Machine-learning estimates, not calculations

Crystal; Space group; System; Functional; Binding energy (positive if they attract) (O_N(+1) + Fe_i(0) → O_N–Fe_i(+1)) [eV]
B1 N1; F-43m, #216; oxygen replacing nitrogen next to an interstitial iron atom; surrogate HSE06 hybrid DFT; 0.53